In place of calculations or measurements, all entries below give a machine-learned model's estimate of what the named method would yield. Some random noise has been added.

When the Cr3Si/Si(001) interface with the Au interstitial (remark: an idealized interface) is treated with ML-predicted r2SCAN, the interface segregation energy (lowest-energy interface site minus semiconductor bulk site) is about -1.6 eV.
The ML-predicted r2SCAN data give the dopant segregation energy for a single N atom replacing Si at the boundary between Si3Ge(001) and a film of amorphous Ga2O3 (remark: an idealized interface; a learned potential made the glass) as -1.37 eV.
The ML-predicted r2SCAN result for the interfacial segregation energy (energy at the preferred interface site, taking the semiconductor interior as zero) of interstitial Fe located at the Si(001)/Ag3Sn (relaxed from COD 9011118) boundary (remark: an idealized interface) is -1.5 eV.
For Sn on the Si sublattice at the interface of Si(001) with an overlayer of amorphous B0.9Hf0.1O1.55 (remark: an idealized interface; a learned potential made the glass), we find the ML-predicted r2SCAN interface segregation energy (lowest-energy interface site minus semiconductor bulk site) to be about 0.0 eV.
The ML-predicted r2SCAN value of the interfacial segregation energy for interstitial W at the Si(110) face beneath a layer of Cu (remark: an idealized interface) is -1.8 eV.
Next is the Ir2Si (Co2Si type)/Si(111) interface with Zn substituting for Si (remark: an idealized interface), where ML-predicted r2SCAN puts the interfacial dopant segregation energy at -1.3 eV.
Q: What is the ML-predicted r2SCAN interfacial segregation energy (energy at the preferred interface site, taking the semiconductor interior as zero) for the B_i defect at the TiSe/Si(001) interface (remark: an idealized interface)? A: -2.4 eV.
The segregation energy per atom (most stable interface position minus a position inside the semiconductor) obtained with ML-predicted r2SCAN for Au at an interstitial site at the boundary between Si(001) and a film of amorphous Mg0.8Al0.2O1.1 (remark: an idealized interface; a learned potential made the glass) is about -1.2 eV.
For the As-on-Si substitution located at the Si(001)/NbCr2 (relaxed from COD 1524739) boundary (remark: an idealized interface), ML-predicted r2SCAN gives the best-site segregation energy (interface minus semiconductor interior) as -0.4 eV.
Note that the ML-predicted r2SCAN segregation energy (best interface site versus semiconductor bulk, negative values favour pile-up) for the Yb (fcc)/Si(110) heterointerface hosting an interstitial Ti atom (remark: an idealized interface) is -1.35 eV.
For the segregation energy (best interface site versus semiconductor bulk, negative values favour pile-up) for one C atom in an interstitial position at the interface of Si(110) with an overlayer of EuSi2 (remark: an idealized interface), the ML-predicted r2SCAN value is -2.9 eV.
